# Neural-network predictions for materials that may not exist

crystal; space group; system; theory; lattice component of thermal diffusivity [mm²/s]
InPr2YO6; P21/c; at 300 K; ML-r²SCAN; 1.21
IrSr3O5; C2/c; at 300 K; ML-r²SCAN; 1.23